Neural-network predictions for real and hypothetical materials.

When AlSb/Al0.875Ga0.125As0.875P0.125 on InP(001) is calculated with ML-HSE06 + SOC (remark: this method failed a lab check), the valence band offset (AlSb relative to Al0.875Ga0.125As0.875P0.125) is 0.81 eV.
When LaMg(100) (Pm-3m) grown on SiO2(10-10) (P3221), coincidence cell 2 is calculated with ML-r2SCAN+rVV10 (remark: this method failed a lab check), the ideal work of separation is 3.22 J/m^2.
We ran ML-r2SCAN+rVV10 on RhF3(10-14) (R-3c) grown on Pd7Se2(10-1) (P21/c) (remark: this method failed a lab check) and found that its ideal work of separation is 1.87 J/m^2.
We ran ML-HSE06 + SOC on MgTe/GaSb0.5As0.5 on InP(110) (remark: this method failed a lab check) and found that its conduction band offset (GaAs0.5Sb0.5 relative to MgTe) is -0.64 eV.